A fitted model's guesses (not simulated directly).

When Zr4Ta5TiSn4C5 (P2) is calculated with ML-DFT-r2SCAN, the D(EF) is 0.40 per eV per atom.

When In(001) [I4/mmm]/Ta3N5(110) [Cmcm] is calculated with ML-r2SCAN+rVV10, the smallest cross-interface atomic separation is 2.3 angstrom.

When Mg2MnSnO6 (Cmcm) is calculated with ML-DFT-r2SCAN, the phonon free energy at 100 K is 73 meV/atom.

We ran ML-DFT-r2SCAN on Sc2SnN (P63/mmc) and found that its elastic modulus c33 is 237 GPa.